Estimates, from a fitted model

For each compound: ML-estimated bulk modulus [GPa]; ML-estimated linear thermal expansion coefficient [10⁻⁶/K]
Zn₃Al₂Ge₆S₁₈: 36.9, 8.6
GdAl10Mn2: 98, 14.5
ordered TiAl₀.₂₅In₀.₇₅: 102, 11.7
ZrAsF₉: 16.6, 20.3
ReRuRhFe: 285, 8.4
BiCrO₄: 79, 10.6
K₄Ti₃S₁₄: 21.1, 28.4
Ga₂Te₂S (F4̄3m, No. 216): 39.1, 10.6
SrTi₃InN: 104, 10.6
Lu₆Mg₂S₁₁: 76, 7.6
O₀.₉N₀.₁: 9.7, 33.8
Rb₂MgF₄: 44.7, 24.0
Co₂NC (P6₃/mmc, No. 194): 235, 11.0
Hf4HgH6N8: 92, 10.1
KV(SiS₃)₂ (C2/c, No. 15): 28.7, 15.6
CeSi₃B: 108, 10.2
K₃VF₆: 37.3, 22.7
Fe1.48Ni1.52N: 179, 13.8
Eu₀.₉₅Ba₀.₀₅Pd₃B₀.₄₈: 129, 12.9
P₂Cu₃S₈: 38.9, 13.4
Ir₃C₂ (Pnma, No. 62): 321, 7.2
Cd₁.₈₂₄Co₀.₀₉₆Zr₁.₀₄O₄: 158, 10.4
MgPRh: 135, 12.2
Ga₂₂Rh: 72, 19.6
BaNi2Sb2: 56, 16.5
Ti₂NiC: 169, 8.6
Ba₃NaPd₃N₄: 65, 15.1
CsInSO: 34.5, 16.8
Ba₂LiScB₄O₁₀: 69, 12.8
Pd5InSi: 162, 12.8
RuBr₂O: 28.8, 25.6
Zr₀.₃I₀.₇: 22.3, 23.0